Cu6NbF12 (space group R-3) was studied in ML-r2SCAN, where its single-crystal elastic constant C12 equals 40 GPa.
Within ML-r2SCAN, O₈Cu (space group Im3̄) is found to have a single-crystal elastic constant C12 of 15 GPa.